# ML estimates for possibly hypothetical materials

ML-r2SCAN+U gives orthorhombic CuCo<sub>2</sub>Cr<sub>2</sub>Sr<sub>2</sub>O<sub>12</sub> in No. 44 a m<sub>h</sub>* of 7.4 m_0.
ML-PBEsol gives the (10-11) surface of La6TaO12 in R-3 a WF of 5.25 eV.
ML-r2SCAN predicts that V3As2PO15 in P21/c has an estimated electronic band gap of 2.13 eV.
ML-r2SCAN+rVV10 gives a W(111) contact to antimonene monolayer an unrelaxed separation energy per unit area of 4.39 J/m^2.